This document contains no calculations or measurements, only machine-learned estimates of what each named method would give. Some random noise has been added.

Question: For Te on a host lattice site placed at the nickel monophosphide (relaxed from COD 1537574)-on-silicon(110) interface (remark: an idealized interface), what is the segregation energy (best interface site versus semiconductor bulk, negative values favour pile-up) in ML-estimated DFT-r2SCAN? Answer: about -1.7 eV.
The interfacial dopant segregation energy that ML-estimated DFT-r2SCAN assigns to a single Zn interstitial at the interface of silicon(001) with an overlayer of RhBi (remark: an idealized interface) is -1.6 eV.
For reference, the ML-estimated DFT-r2SCAN interfacial segregation energy (energy at the preferred interface site, taking the semiconductor interior as zero) for interstitial Cr at the interface that silicon(001) forms with ZrIr2 (relaxed from COD 1522490) (remark: an idealized interface) is -1.1 eV.
The segregation energy (energy change on moving the dopant from inside the semiconductor to its most stable interface site) that ML-estimated DFT-r2SCAN assigns to the Li interstitial at the buried interface of Ti2Pd3-covered silicon(001) (remark: an idealized interface) is about -0.3 eV.
Next is the a-Ti0.8Si0.2O2/SiGe(001) interface with Sc at an interstitial site (remark: an idealized interface; a learned potential made the glass), where ML-estimated DFT-r2SCAN puts the interfacial dopant segregation energy at -4.9 eV.
In the case of the Cr_i defect at the plane of contact between HfGe (FeB type) and SiGe(001) (remark: an idealized interface), the interfacial segregation energy (energy at the preferred interface site, taking the semiconductor interior as zero) from ML-estimated DFT-r2SCAN is about -2.06 eV.
Turning to substitutional Al on the Ge site at the interface of trimolybdenum silicide on germanium(001) (remark: an idealized interface), the ML-estimated DFT-r2SCAN segregation energy per atom (most stable interface position minus a position inside the semiconductor) amounts to -1.48 eV.
The value we adopt for the ML-estimated DFT-r2SCAN dopant segregation energy of an extra Fe atom between lattice sites at the boundary between SiGe(110) and a film of lead (remark: an idealized interface) is -1.0 eV.
In ML-estimated DFT-r2SCAN, the segregation energy (dopant energy at the best interface site minus that inside the semiconductor) associated with the Li interstitial placed at the zirconium-on-silicon(111) interface (remark: an idealized interface) is about -0.6 eV.
Using ML-estimated DFT-r2SCAN, we find that the interfacial segregation energy for an interface between a-TiZrO4 and germanium(001) containing the Pt interstitial (remark: an idealized interface; a learned potential made the glass) is -1.4 eV.
As for the zirconium monosilicide (FeB type)/silicon(110) interface with a substitutional Sb atom (remark: an idealized interface), the interface segregation energy (lowest-energy interface site minus semiconductor bulk site) with ML-estimated DFT-r2SCAN comes out at -0.4 eV.
Entry for the tungsten disilicide (MoSi2 type)/germanium(001) interface with interstitial F (remark: an idealized interface): ML-estimated DFT-r2SCAN best-site segregation energy (interface minus semiconductor interior) = -1.6 eV.
The value we adopt for the ML-estimated DFT-r2SCAN best-site segregation energy of P occupying one Si site sitting between the titanium monosilicide film and the SiGe(001) surface (remark: an idealized interface) is -1.8 eV.
For Ta at an interstitial site at the interface of silicon(001) with an overlayer of hafnium dihydride (remark: an idealized interface), the segregation energy expected from ML-estimated DFT-r2SCAN is -1.72 eV.
The ML-estimated DFT-r2SCAN prediction for the best-site segregation energy of an extra Ag atom between lattice sites at the interface of trinickel silicide on SiGe(001) (remark: an idealized interface) is -2.33 eV.
